Predictions of a model fitted to DFT for materials that may not exist

Compound  Symmetry  Case  Method  Remark  Valence band maximum below the vacuum level [eV]
(100)-oriented tetragonal Ra3Ga2O5F2 surface  I4/mmm, #139  from the bulk band edges  ML-HSE06  -  4.44
(001)-oriented triclinic Pb2HgCrO6 surface  P-1, #2  from the bulk band edges  ML-HSE06  -  6.99
(10-2)-oriented monoclinic Na2PdF4 surface  P2_1/c, #14  from the bulk band edges  ML-HSE06  -  6.61
(101)-oriented tetragonal AcScO2S surface  P4mm, #99  from the bulk band edges  ML-r2SCAN  -  4.98
(10-14)-oriented rhombohedral LiBiS2 surface  R-3m, #166  from the bulk band edges  ML-r2SCAN+rVV10  -  4.90
(10-1)-oriented monoclinic Fe(MoO4)F surface  C2/c, #15  from the bulk band edges  ML-r2SCAN+U  -  9.08
(100)-oriented zinc-blende strontium selenide surface  -  from the bulk band edges  ML-r2SCAN+rVV10  -  5.25
RbCr3O5  C2/m  (131) surface, from the bulk band edges  ML-r2SCAN  -  4.23
(001)-oriented monoclinic Cs3GaAs2 surface  P2_1/c, #14  from the bulk band edges  ML-HSE06  -  2.38
FeSbTe  P21/c  (100) surface, from the bulk band edges  ML-HSE06  -  5.11
Na2La2SiSnO8  P4/nmm  (102) surface, from the bulk band edges  ML-r2SCAN  -  5.44
(31-2)-oriented monoclinic Bi4V2O11 surface  Cm, #8  from the bulk band edges  ML-r2SCAN+U  -  6.76
(001)-oriented orthorhombic HoCuTeS surface  Pmm2, #25  from the bulk band edges  ML-r2SCAN  4f levels left out  5.00
LiGdCr2O8  I-4m2  (100) surface, from the bulk band edges  ML-HSE06  -  8.93
(11-2)-oriented monoclinic LaAl4C3N surface  Cm, #8  from the bulk band edges  ML-HSE06  -  4.07
(100)-oriented tetragonal CaSnF4 surface  P4/mmm, #123  from the bulk band edges  ML-HSE06  -  6.40
(100)-oriented monoclinic BaPb(AsO4)2 surface  C2/m, #12  from the bulk band edges  ML-HSE06  -  9.74
(110)-oriented orthorhombic Li2FePoPd2O8 surface  Ima2, #46  from the bulk band edges  ML-r2SCAN+U  -  5.13
tetragonal MgMoO4 (magnesium molybdate)  I4_1/a, #88  (001) face, from the bulk band edges  ML-r2SCAN  -  8.17
(010)-oriented triclinic Na5Cu3HAs4O16 surface  P-1, #2  from the bulk band edges  ML-r2SCAN+U  -  6.15
(100)-oriented orthorhombic Bi2GeSe5 surface  Pnma, #62  from the bulk band edges  ML-r2SCAN  -  5.43
(001)-oriented tetragonal GdYH2O2 surface  P-4m2, #115  from the bulk band edges  ML-HSE06  -  6.59
(11-1)-oriented triclinic Cs6Sn9Se8S4 surface  P-1, #2  from the bulk band edges  ML-HSE06  -  4.32
AgCa3OsO6  R-3c  (10-14) surface, from the bulk band edges  ML-HSE06  -  4.34
(02-21)-oriented trigonal BaMg7O8 surface  P3m1, #156  from the bulk band edges  ML-HSE06  -  4.88
tetragonal Rb2WO4 (rubidium tungstate)  I4/mmm, #139  (001) face, from the bulk band edges  ML-HSE06  -  4.41
Al7V7SiO23  I-4  (120) surface, from the bulk band edges  ML-r2SCAN  -  5.18
KBaAlO3  Cc  (010) surface, from the bulk band edges  ML-HSE06  -  4.01
(100)-oriented monoclinic CdPaBr6 surface  C2/m, #12  from the bulk band edges  ML-HSE06  -  6.62
(10-10)-oriented hexagonal Be2GeON2 surface  P6_3mc, #186  from the bulk band edges  ML-r2SCAN  -  6.41
(100)-oriented tetragonal FrRb4Au5 surface  P4/mmm, #123  from the bulk band edges  ML-r2SCAN  -  3.40
La2BeSnAs2O11  P42/mmc  (111) surface, from the bulk band edges  ML-HSE06  -  7.48